Surrogate-model predictions for known or invented materials (not simulated directly).

## amorphous Ti64Ni17Mg12Al7 oxynitride with 40% N
ML-r2SCAN+rVV10 results
remark: a learned potential made the glass
Young's modulus: 148 GPa

## Ba3MgAl2Cd5As8 (C2/c), Ba vacancy, in the growth that favours it most
ML-r2SCAN+rVV10 with HSE06 band edges results
remark: further charges may be stable
formation energy with Fermi level in mid gap: 0.36 eV

## CGa₃Ta₅ (Pmm2)
ML-r2SCAN results
predicted band gap: 0.00 eV

## amorphous Si95Y5 oxide
ML-r2SCAN+rVV10 results
remark: a learned potential made the glass
Young's modulus: 68 GPa

## GaNbO₅Pb (C2/c), (100)-oriented surface
ML-r2SCAN results
surface energy: 0.53 J/m²

## La₂O₅Pt (Cc)
ML-r2SCAN results
remark: without LO-TO splitting
highest zone-center phonon: 657 cm⁻¹

## Si₁₄B₁₆P₇₀ glass (at.%)
ML-r2SCAN results
remark: a learned potential made the glass; the modulus is about 15% above a fully relaxed glass's
Young's modulus: 64 GPa

## (La₂O₃)₀.₈₇(B₂O₃)₀.₁₃ glass
ML-r2SCAN with HSE06's shift results
remark: a learned potential made the glass; this method failed a lab check
predicted Tauc gap: 5.02 eV

## BScW₄ (P1)
ML-r2SCAN results
bulk modulus: 251 GPa

## TiAg3 (P63/mmc)
ML-r2SCAN results
remark: without LO-TO splitting
highest zone-center phonon: 208 cm⁻¹

## AlAu₆La₂ (P3̄m1)
ML-r2SCAN results
bulk modulus: 102 GPa

## Cu₂Ge₁₆Hf₇Zr₁₅ (P4/mbm)
ML-r2SCAN results
predicted band gap: 0.00 eV